Surrogate-model predictions for materials that may not exist (not calculations)

[ML-r²SCAN] amorphous Co46Mn54 (remark: a learned potential made the glass): formation energy = 0.1 eV atom⁻¹
[ML-r2SCAN+rVV10] amorphous Sn0.47In0.28Ga0.15Al0.1O1.735 (remark: a learned potential made the glass): formation energy = -1.9 eV atom⁻¹
[ML-r²SCAN] amorphous Co9Fe14Zr77 (remark: a learned potential made the glass): formation energy = 0.1 eV atom⁻¹
[ML-r2SCAN+rVV10] amorphous TiSrOxNy (Ti:Sr = 92:8, O:N = 33:67) (remark: a learned potential made the glass): formation energy = -2.1 eV atom⁻¹